Estimates for ideal, clean interfaces

{"compound": "P63/mmc C(0001) on Pnma SrV2O6(100)", "method": "estimated r2SCAN+rVV10", "remark": "this method failed a lab check: work of separation", "work of separation W_sep [J/m2]": 0.3}